Surrogate-model predictions

AlN, C replacing N adjacent to a N interstitial (C_N–N_i) by ML-estimated DFT-HSE06 (remark: shallow levels aren't counted) → transition level above valence band (+1/0) 1.75 eV
beta-Ga2O3 (C2/m), N replacing O adjacent to P replacing O (NO–PO) by surrogate DFT-HSE06 → binding energy (positive if they attract) (Fermi level at mid-gap) 1.91 eV
2H-WS2 (P63/mmc), Be on W's site next to Nb on W's site by surrogate DFT-HSE06 (remark: shallow levels aren't counted) → transition level above valence band (0/-1) 0.1 eV
monoclinic ZrO2, In replacing Zr adjacent to C at an interstitial site (In_Zr–C_i) by ML-DFT-HSE06 → binding energy (positive if they attract) (In_Zr(-1) + C_i(+4) → In_Zr–C_i(+3)) 1.4 eV
bixbyite In2O3, N diffusing interstitially, q=-1 by surrogate DFT-r2SCAN → migration barrier 1.82 eV
zinc blende SiGe (F-43m), C replacing Ge adjacent to P replacing Si (CGe–PSi), ordered alloy structure by ML-estimated DFT-HSE06 (remark: shallow levels aren't counted) → transition level below conduction band (+1/0) 0.43 eV
wurtzite GaN (P63mc), Li on Ga's site next to Y on Ga's site by estimated DFT-HSE06 (remark: shallow levels aren't counted) → transition level above valence band (0/-1) 0.7 eV
bixbyite Y2O3, Se diffusing interstitially, q=0 by ML-estimated DFT-HSE06 → migration barrier 1.19 eV
alpha-quartz SiO2 (P3_221), Cu replacing Si adjacent to a vacancy on the O sublattice (CuSi–VO) by surrogate DFT-HSE06 (remark: shallow levels aren't counted) → transition level above valence band (-1/-2) 5.23 eV
alpha-BeO, Ba replacing Be adjacent to Ta replacing Be (BaBe–TaBe) by estimated DFT-HSE06 → binding energy (positive if they attract) (Ba_Be(0) + Ta_Be(-1) → Ba_Be–Ta_Be(-1)) 0.87 eV
polar orthorhombic HfO2, Y–vacancy pair moving on the Hf sublattice, q=-5 by estimated DFT-HSE06 → migration barrier 2.93 eV
zinc blende BAs, Be diffusing interstitially, q=+2 by ML-estimated DFT-r2SCAN → migration barrier 1.09 eV
beta-Si3N4, Hf replacing Si adjacent to P replacing N (HfSi–PN) by ML-estimated DFT-HSE06 (remark: shallow levels aren't counted) → transition level above valence band (0/-1) 4.27 eV
θ-Al2O3 (C2/m), Hf replacing Al adjacent to Nb replacing Al (HfAl–NbAl) by ML-DFT-HSE06 → binding energy (positive if they attract) (Hf_Al(-1) + Nb_Al(0) → Hf_Al–Nb_Al(-1)) 1.1 eV
MgO, Ga replacing Mg adjacent to C at an interstitial site (Ga_Mg–C_i) by estimated DFT-HSE06 → binding energy (positive if they attract) (Ga_Mg(+1) + C_i(0) → Ga_Mg–C_i(+1)) 0.49 eV
ZnGaInO4 (P2/m), Nb replacing Zn adjacent to Sn replacing Ga (NbZn–SnGa), ordered alloy structure by ML-DFT-HSE06 → binding energy (positive if they attract) (Nb_Zn(+3) + Sn_Ga(+1) → Nb_Zn–Sn_Ga(+4)) -0.86 eV